Estimates for ideal, clean interfaces

compound  method  remark  work of separation [J/m²]
P-43m Cu3VS4(100) on Pa-3 SrN2O6(100)  ML-predicted r2SCAN+rVV10  -  0.45
P63/mmc VP(10-10) on I4/mmm Sr3Ti2O7(001)  ML-predicted r2SCAN+rVV10  this method failed a lab check: work of separation  0.45
cubic cadmium sulfide (111)B/indium monoselenide (0001) [P-6m2] interface  ML-predicted r2SCAN+rVV10  -  0.38
P63/mmc Ti3SiC2(0001) on P21 HfZrO4(001) [ferroelectric hafnia (100)]  ML-predicted r2SCAN+rVV10  this method failed a lab check: work of separation  3.27
hexagonal holmium(0001)/hexagonal titanium(10-10) interface  ML-predicted r2SCAN+rVV10  -  3.24
orthorhombic niobium monoboride (010)/cubic cesium hexachloroplatinate (100) interface  ML-predicted r2SCAN+rVV10  this method failed a lab check: work of separation  0.55
orthorhombic SrNbO$_3$(010)/tetragonal tin(IV) fluoride (001) interface  ML-predicted r2SCAN+rVV10  this method failed a lab check: work of separation  3.18
413 MAX phase AlTi$_4$N$_3$(0001)/tetragonal zirconium dihydride (101) interface  ML-predicted r2SCAN+rVV10  -  3.25
Im-3m Fe(100) on Pa-3 PtAs2(100)  ML-predicted r2SCAN+rVV10  this method failed a lab check: work of separation  2.58
I4/mmm NbGa3(101) on Pm-3m ZrRu(100)  ML-predicted r2SCAN+rVV10  -  4.11
orthorhombic Ru$_2$Si(100)/hexagonal YGa$_2$(0001) interface  ML-predicted r2SCAN+rVV10  -  4.17
rhombohedral Pt$_3$Te$_4$(0001)/tetragonal platinum(II) sulfide (100) interface  ML-predicted r2SCAN+rVV10  this method failed a lab check: work of separation  1.14
cubic Mo$_3$Ga(110)/cubic tantalum carbide (100) interface  ML-predicted r2SCAN+rVV10  -  3.49
L12 NbRh$_3$(110)/orthorhombic lanthanum gallate (001) interface  ML-predicted r2SCAN+rVV10  this method failed a lab check: work of separation  2.4
I4/mmm Na2HgO2(001) on C2/c LaNbO4(110)  ML-predicted r2SCAN+rVV10  -  0.8
rhombohedral LiRhO$_2$(0001)/tetragonal copper indium sulfide (101) interface  ML-predicted r2SCAN+rVV10  -  0.44
tetragonal TiAlN$_2$(001) [rock salt (100)]/orthorhombic platinum dioxide (110) interface  ML-predicted r2SCAN+rVV10  this method failed a lab check: work of separation  4.55
P63/mmc Tl(0001) on P6/mmm TaB2(10-11)  ML-predicted r2SCAN+rVV10  -  1.24
orthorhombic nickel monosilicide (111)/phase III potassium nitrate (11-20) interface  ML-predicted r2SCAN+rVV10  this method failed a lab check: work of separation  0.83
CsCl-type HoHg(110)/cubic yttrium hexaboride (110) interface  ML-predicted r2SCAN+rVV10  -  2.64
Fd-3m LaRh2(111) on Fm-3m ThN(111)  ML-predicted r2SCAN+rVV10  -  2.56
rhombohedral Sb$_2$TeSe$_2$(0001)/orthorhombic germanium monosulfide (001) interface  ML-predicted r2SCAN+rVV10  -  0.22
cubic V$_3$Sb(110)/trigonal Co$_2$AlSi$_2$(0001) interface  ML-predicted r2SCAN+rVV10  -  4.94
R-3m Bi(01-15) on Cmc21 MoP2(010)  ML-predicted r2SCAN+rVV10  -  0.85